Estimates for ideal, clean interfaces

Calculations on a film of P4/mmm TiAl(101) on P6_222 TaGe2(0001) with ML-r2SCAN+rVV10 yield a work of separation per unit area of 4 J/m².

Calculations on the interface between Ta(110) and V-terminated V3Si(111) with ML-r2SCAN+rVV10 (remark: this method has passed no lab check, and failed one on pairs that react) yield an interface separation energy of 4.6 J/m².